Estimated by a model fitted to DFT

According to estimated HSE06, the F_i-Li_i complex in monoclinic HfO2 (remark: shallow levels aren't counted) has a transition level above valence band (0/-2) of 5.68 eV.
According to ML-estimated r2SCAN, interstitially diffusing Ta, q = +1 in zinc-blende ZnTe has a migration enthalpy of 1.35 eV.